1. SrMnNiP$_{2}$ (space group I$\bar{4}$m2, No. 119): ML-DFT (r2SCAN) mean sound speed 3.1 km/s